Surrogate-model predictions

1. rhombohedral LaAlO3 (space group R-3c), K on Al's site next to interstitial Li: surrogate HSE06 hybrid DFT binding energy of the complex for K_Al⁻ + Liᵢ⁺ -> (K_Al-Liᵢ)⁰ (isolated defects minus complex) 0.54 eV
2. cubic boron nitride, complex of F replacing N and Zn replacing B: estimated HSE06 hybrid DFT binding energy of the complex for neutral defects (isolated defects minus complex) 5.29 eV
3. sapphire (Al₂O₃), indium-silver pair (InAl–AgAl): ML-estimated HSE06 hybrid DFT (remark: shallow levels aren't counted) (2+/+) level relative to the valence band maximum 0.08 eV
4. AlN, selenium-oxygen pair (SeN–ON): ML-HSE06 hybrid DFT binding energy of the complex for neutral defects (isolated defects minus complex) 1.63 eV
5. m-HfO₂, niobium-iron pair (NbHf–FeHf): ML-estimated HSE06 hybrid DFT (remark: shallow levels aren't counted) (+/0) level relative to the valence band maximum 0.9 eV
6. zinc-blende GaAs (space group F-43m), As on Ga's site next to interstitial Cr: estimated HSE06 hybrid DFT binding energy of the complex for neutral defects (isolated defects minus complex) 0.91 eV
7. Ge, oxygen-aluminum pair (OGe–AlGe): ML-HSE06 hybrid DFT binding energy of the complex for Al_Ge⁻ + O_Ge²⁺ -> (Al_Ge-O_Ge)⁺ (isolated defects minus complex) 1.57 eV
8. rutile SnO₂, chlorine-yttrium pair (Clᵢ–Y_Sn): estimated HSE06 hybrid DFT binding energy of the complex for Y_Sn⁰ + Clᵢ⁺ -> (Y_Sn-Clᵢ)⁺ (isolated defects minus complex) 1.05 eV
9. HfZrO₄ (space group Pc), potassium-carbon pair (KHf–CO), compositionally ordered alloy: ML-estimated HSE06 hybrid DFT binding energy of the complex for C_O⁶⁺ + K_Hf⁻ -> (C_O-K_Hf)⁵⁺ (isolated defects minus complex) 2.97 eV
10. AlAs, copper-tin pair (Cuᵢ–Sn_Al): ML-predicted HSE06 hybrid DFT binding energy of the complex for EF at midgap (isolated defects minus complex) -0.33 eV
11. Si, pair made of substitutional vanadium and substitutional nitrogen: surrogate HSE06 hybrid DFT binding energy of the complex for EF at midgap (isolated defects minus complex) 1.76 eV
12. 4H-SiC (space group P6₃mc), titanium interstitial migration, +4 charge state: surrogate HSE06 hybrid DFT migration barrier 2.56 eV
13. hafnon (HfSiO₄), zirconium-boron pair (ZrSi–BSi): ML-HSE06 hybrid DFT binding energy of the complex for B_Si⁺ + Zr_Si⁰ -> (B_Si-Zr_Si)⁺ (isolated defects minus complex) 0.66 eV
14. GaN, cobalt-germanium pair (Coᵢ–Ge_Ga): ML-estimated HSE06 hybrid DFT binding energy of the complex for neutral defects (isolated defects minus complex) -0.36 eV
15. bixbyite In₂O₃ (space group Ia3̄), arsenic–vacancy pair moving on the oxygen sublattice, -1 charge state: surrogate r2SCAN meta-GGA migration barrier 2.72 eV
16. sinoite (Si₂N₂O), fluorine-zirconium pair (Fᵢ–Zr_Si): ML-HSE06 hybrid DFT binding energy of the complex for Zr_Si⁰ + Fᵢ⁻ -> (Zr_Si-Fᵢ)⁻ (isolated defects minus complex) 1.04 eV